# Learned estimates of DFT results for real and hypothetical materials (not simulated directly)

Crystal & Theory & Remark & Interface separation energy [J/m^2] \\
\hline
PdSi(111) (MnP structure) with a Nb(110) overlayer & ML-r2SCAN+rVV10 & this method failed a lab check & 3.90 \\